Estimated by a model fitted to DFT

- gallium mononitride (GaN), complex formed by Ca substituting for Ga and I substituting for N: ML-predicted HSE06 hybrid DFT binding energy (positive if they attract) (between neutral defects) 3.44 eV
- elemental silicon (Si), complex formed by Nb on a lattice site and a vanadium interstitial defect: ML-HSE06 hybrid DFT binding energy (positive if they attract) (Nb_Si(+1) + vanadium_i(+1) → Nb_Si–vanadium_i(+2)) 0.23 eV
- ferroelectric orthorhombic hafnium(IV) oxide, complex formed by P substituting for Hf and W substituting for Hf: ML-predicted HSE06 hybrid DFT binding energy (positive if they attract) (between neutral defects) 0.43 eV
- beta-carborundum, complex formed by Be substituting for Si and S substituting for C: ML-estimated HSE06 hybrid DFT binding energy (positive if they attract) (Fermi level at the valence band's top) 1.64 eV
- alpha-Al2O3 in R-3c, I on O's site next to Ti on Al's site: estimated HSE06 hybrid DFT binding energy (positive if they attract) (between neutral defects) 2.62 eV
- alpha-quartz SiO2 in P3221, vacancy of Si next to interstitial Cu: ML-predicted HSE06 hybrid DFT binding energy (positive if they attract) (between neutral defects) 6.6 eV
- gallium monoarsenide (GaAs), complex formed by Mo substituting for Ga and a Na interstitial defect: estimated HSE06 hybrid DFT binding energy (positive if they attract) (Mo_Ga(-1) + Na_i(+1) → Mo_Ga–Na_i(0)) 0.56 eV
- monoclinic indium gallium zinc oxide (InGaZnO4) in P2/m, complex formed by Fe substituting for In and an In antisite on the Ga site, compositionally ordered alloy: surrogate HSE06 hybrid DFT binding energy (positive if they attract) (Fe_In(+1) + In_Ga(0) → Fe_In–In_Ga(+1)) 0.12 eV